Estimates, from a fitted model

# ML-estimated coefficient of linear thermal expansion [10⁻⁶/K]; ML-estimated total thermal conductivity [W/(m K)]
As2Ca2Ni2Te | 15.9 10
B3CsO9Zn4 | 12.1 3.0
CrCuS4Zn2 | 8.5 2.6
HfSb | 9.9 13
Eu2GeO4 | 10.0 3.0
AuCeSi | 12.9 2.7
O9Si3SrZr | 2.5 2.5
CuN2Sr2 | 15.8 3.0
Ag0.94H0.06O2 | 14.8 9
BaCuO2 (space group P3121, trigonal) | 13.1 2.4
CaCu3Ti3.71Fe0.29O12 | 9.4 3.1
Ag0.53Cd0.47 | 25.9 150
F3TlZn | 17.2 1.8
Ti3Si0.33Ge0.67C2 (space group P63/mmc, hexagonal) | 9.1 33
Mn0.97Ni0.02Ba0.0025Ca0.0075SiO3 | 9.9 2.8
O4SiTi | 4.9 6.1
Al4Ga4Se18Si3 | 9.6 1.3
B3GdH4O7 | 12.4 3.4
Ge6Rh3Ru2 | 11.1 5.4
Lu2Ru2O7 | 6.9 3.6